| compound | symmetry | method | width of hyperbolic range [eV] |
|---|---|---|---|
| Y4AuPb3 | P4/mmm | ML-r²SCAN | 0.000 |
| Mn2AlGe2 | Cmmm | ML-r²SCAN | 0.000 |
| Y6Al5Zn4Ga2 | P4mm | ML-r²SCAN | 0.000 |
| Na3PdAu3 | C2/m | ML-r²SCAN | 0.000 |
| Au5In2Ga | P1 | ML-r²SCAN | 0.000 |
| La3Y3Sn4SbP | Pm | ML-r2SCAN+rVV10 | 0.000 |
| Zr2MgHfN | P4/mmm | ML-r²SCAN | 0.000 |
| SnRh2Ge | I4/mmm | ML-r²SCAN | 0.000 |
| BaMn2Rh3 | P6/mmm | ML-r²SCAN | 0.000 |
| Ir2NiIn | P4/mmm | ML-r²SCAN | 0.000 |
| Zr6Ru5Pd | Immm | ML-r²SCAN | 0.000 |
| Mn2InC | I4/m | ML-r²SCAN | 0.000 |
| FePPd4Pt2 | Pm | ML-r²SCAN | 0.000 |
| Ba3Al7SiB2Rh2 | I4/mmm | ML-r²SCAN | 0.000 |
| O2Co3Si2 | P4mm | ML-r²SCAN | 0.178 |
| Y5Ga2Pb13 | Pmm2 | ML-r²SCAN | 0.000 |
| TlInSnSe | R-3m | ML-r2SCAN+rVV10 | 0.000 |
| Rh2IrAs8 | Cm | ML-r²SCAN | 0.000 |
| Ta15V5SeS3 | P-421m | ML-r²SCAN | 0.000 |
| Sc2Mo5Pd3 | P4/mbm | ML-r²SCAN | 0.000 |
| Pt2In | Pnma | ML-r²SCAN | 0.000 |
| Zn2Pd2Sb | P4/mbm | ML-r²SCAN | 0.000 |
| La2Y5Ag5 | Pmmm | ML-r²SCAN | 0.000 |
| NiPd2 | Pnma | ML-r²SCAN | 0.000 |
| Na2Sc2Sb2O | F222 | ML-r²SCAN | 0.000 |
| Hf2GeO3 | R-3m | ML-r²SCAN | 1.138 |
| Ag2ZrSn | P4mm | ML-r²SCAN | 0.000 |
| Mg2Pd8Ag | C2/m | ML-r²SCAN | 0.000 |
| GaHf2Sn8 | C2/m | ML-r²SCAN | 0.000 |
| LaSn2In2 | P4/nmm | ML-r²SCAN | 0.000 |
| La12ScSiPd39N12 | P3m1 | ML-r²SCAN | 0.000 |
| La4MgZn3 | P31m | ML-r²SCAN | 0.000 |